* TiAl(101)/diamond-type C(111) interface: ML-r2SCAN+rVV10 with HSE06 band edges electron barrier height 3.94 eV
* Tl(0001) on YAlO3(001) (orthorhombic perovskite structure): ML-r2SCAN+rVV10 with HSE06 band edges electron barrier height 3.27 eV
* Al3Sc(111) on TiO2-ended SrTiO3(001) (cubic perovskite structure): ML-r2SCAN+rVV10 with HSE06 band edges electron barrier height 0.06 eV
* Sn(100) on YF3(111) (β-YF3 structure): ML-r2SCAN+rVV10 with HSE06 band edges electron barrier height 4.22 eV
* Cu(111)/Sb<sub>2</sub>O<sub>3</sub>(100) interface: ML-r2SCAN+rVV10 with HSE06 band edges electron barrier height 1.13 eV
* Co(0001)/4H-type SiC(10−10) interface: ML-r2SCAN+rVV10 with HSE06 band edges electron barrier height 1.64 eV
* Ag(001) on LaPO4(010) (monazite structure): ML-r2SCAN+rVV10 with HSE06 band edges electron barrier height 3.41 eV
* Rh(111) on Ga2O3(0001) (corundum structure): ML-r2SCAN+rVV10 with HSE06 band edges electron barrier height 2.14 eV
* CuAu(101)/ZrSiO<sub>4</sub>(100) interface: ML-r2SCAN+rVV10 with HSE06 band edges electron barrier height 2.21 eV
* Ag(001) on Li3PO4(010) (lithiophosphate structure): ML-r2SCAN+rVV10 with HSE06 band edges electron barrier height 4.30 eV
* Al(111)/Sr-terminated SrHfO<sub>3</sub>(101) interface: ML-r2SCAN+rVV10 with HSE06 band edges electron barrier height 1.46 eV
* AgMg(110)/PbF<sub>2</sub>(110) interface: ML-r2SCAN+rVV10 with HSE06 band edges electron barrier height 1.65 eV
* Au(111)/ZnF<sub>2</sub>(100) interface: ML-r2SCAN+rVV10 with HSE06 band edges electron barrier height 1.29 eV
* Ag(111)/Ta<sub>3</sub>N<sub>5</sub>(110) interface: ML-r2SCAN+rVV10 with HSE06 band edges electron barrier height 0.31 eV
* Cu(111)/YF<sub>3</sub>(001) interface: ML-r2SCAN+rVV10 with HSE06 band edges electron barrier height 4.50 eV
* Pd(001)/BaO-terminated BaTiO<sub>3</sub>(001) interface: ML-r2SCAN+rVV10 with HSE06 band edges electron barrier height 1.83 eV